A machine-learned model estimated all of the following values to approximate the stated functional; they are not calculations or measurements. Some random noise has been added.

At the ML-predicted hybrid DFT (HSE06) level, the binding energy (positive if they attract) (between neutral defects) for the C_{O}–S_{O} center in hafnium(IV) oxide (HfO2) (Pca2_1, no. 29) is about 1.14 eV.
For the (Al_Ti–Cl_i) defect complex in rutile titania, we find the ML-predicted hybrid DFT (HSE06) E_b for neutral defects (energy cost of separating the pair) to be 1.2 eV.
Applied to a F–vacancy defect pair (F_O–V_Ge) in α-quartz GeO2, ML-predicted hybrid DFT (HSE06) gives the binding energy (positive if they attract) (between neutral defects) as 5.7 eV.
For a system consisting of the La(Mo)–Zr(i) complex in molybdenite (MoS2) (P6_3/mmc), the ML-predicted hybrid DFT (HSE06) binding energy (positive if they attract) (between neutral defects) is about 1.98 eV.
